Does anyone have the ML-estimated fundamental band gap of Cu7GeO5Br0.92Cl0.08 handy?
It's 2.32 electron volts.